# A fitted model's guesses for materials that may not exist (not calculations)

Compound  Space group  Method  66 component of the elastic stiffness tensor in Voigt notation [GPa]
La3Mg4InCu4S12  P-1  ML-DFT-r2SCAN  38.9
Sc4GeAgSe2  P2/m  ML-DFT-r2SCAN  44.7
C14H18Cl2I2N2  P-1  ML-r2SCAN+rVV10  5.1
B22H26I2N2O2  P-1  ML-r2SCAN+rVV10  5.5
NaW2O4F5  P1  ML-r2SCAN+rVV10  21.0
La2IrPd3Pt4  Pmma  ML-DFT-r2SCAN  61.7
KBaY2TlGeS7  P-1  ML-r2SCAN+rVV10  19.5
Dy3ReO7  Amm2  ML-DFT-r2SCAN  96.4
CaYZn2Mo4C2  P4/mmm  ML-DFT-r2SCAN  81.7
YLuSi4Ru3  Pm  ML-DFT-r2SCAN  99.8
La2Y2Co  C2/m  ML-DFT-r2SCAN  16.3
YTiO3  Pnma  ML-r2SCAN+U  88.8
Hf2TiWN4  P2/m  ML-DFT-r2SCAN  170.6
Pb7Sb2F20  P-1  ML-r2SCAN+rVV10  18.4
FeNiSb  P4/nmm  ML-DFT-r2SCAN  48.1
NaScB2O5  P21/c  ML-DFT-r2SCAN  42.0